README: all listed values are machine-learned estimates of what the stated method would give and should not be cited as calculations or measurements. Some random noise has been added.

The ML-estimated DFT (r2SCAN) functional places the relaxed work of separation for Ru (0001)/Ga-terminated Ti2GaC (0001) (211 MAX structure) with B at 0.33 monolayer coverage between film and substrate (remark: not checked against measurements) at 3.7 J/m^2.
Turning to the TiAl (101)/PtCoO2 (01-12) (delafossite structure) junction incorporating S at 0.85 monolayer coverage (remark: not checked against measurements), the ML-estimated DFT (r2SCAN) relaxed separation work (lower of the values for leaving the impurity on the film or on the substrate) amounts to about 0.44 J/m^2.
Using ML-estimated r²SCAN+rVV10, we find that the work of adhesion (energy per area to part the interface into relaxed surfaces, leaving the impurity where the energy is lower) for the Cu (001)/C-terminated WC (0001) (tungsten carbide structure) stack with 7.8 H atoms per square nanometre between the layers (remark: this method has passed no lab check, and failed one on pairs that react) is 2.03 J/m^2.
The ML-estimated r²SCAN+rVV10 functional places the work of separation after relaxation for the interface between Sb (0001) and TiO2 (110) (rutile structure) containing 11.5 S atoms per square nanometre (remark: this method failed a lab check: a work of adhesion's change between two substrates) at 0.3 J/m^2.
We consider an overlayer of CuAu (101) on MoB (112) (α-MoB structure) with 7.8 atoms/nm² of B at the buried interface (remark: not checked against measurements), for which the ML-estimated DFT (r2SCAN) relaxed work of adhesion is about 2.49 J/m^2.
In this work, the separation energy per unit area (after relaxation, impurity kept on the side that minimizes the energy) for a film of Cr (110) on SiO2 (111) (α-cristobalite structure) with Al at an areal density of 10.5 nm^-2 at the interface (remark: not checked against measurements) at the ML-estimated DFT (r2SCAN) level is about 1.7 J/m^2.
We report the ML-estimated r²SCAN+rVV10 impurity-modified work of separation for the interface between Mo (110) and TaN-terminated Ta2N (11-21) (ε-Fe2N structure) containing N at an areal density of 7.8 nm^-2 (remark: this method has passed no lab check, and failed one on pairs that react) as 4.0 J/m^2.
Going by ML-estimated r²SCAN+rVV10, the relaxed work of adhesion for the Sn (100)/VC (001) (rock salt structure) junction incorporating F impurities at 2.6e14 cm⁻² (remark: this method has passed no lab check, and failed one on pairs that react) should be 0.9 J/m^2.
As for the Sn (100)/ZrO2 (110) (polar orthorhombic hafnia structure) interface after the addition of 3.6e14 atoms/cm² of N (remark: this method failed a lab check: a work of adhesion's change between two substrates), the impurity-modified work of separation with ML-estimated r²SCAN+rVV10 comes out at 1.7 J/m^2.
We consider the interface between Pd (111) and SiO2 (101) (α-cristobalite structure) containing N at 0.17 monolayer coverage (remark: this method failed a lab check: a work of adhesion's change between two substrates), for which the ML-estimated r²SCAN+rVV10 work of separation after relaxation is 0.2 J/m^2.
